# Values estimated by a neural network for known or invented materials

ML-r²SCAN+rVV10 predicts that MgP<sub>2</sub>Rb<sub>2</sub>Zn (Ibam) has a hole mass of 0.95 m_e. ML-r²SCAN+rVV10 predicts that OS<sub>6</sub>SeSn<sub>4</sub>Sr (P-1) has a hole mass of 1.25 m_e.